Calculated results with some random noise added

approximate r2SCAN run on In2O3 (space group Ia-3), Mo migration by the interstitial mechanism, bixbyite, charge +3, unpaired electrons: 3 (remark: At the lowest form or the saddle a carrier is only weakly bound, and spreads over much of the supercell) finished: ΔEm for 3D migration = 2.13 eV
approximate r2SCAN run on rhombohedral YOF (space group R-3m), yttrium-vacancy-assisted migration of yttrium-site indium, 3- charge state finished: barrier to migration along the (0 0 1) plane = 3.15 eV